{"formula": "Ba2SnGeTe5", "sg": "P-3m1, No. 164", "xc": "ML-HSE06 hybrid DFT", "estimated bandgap energy [eV]": 0.00}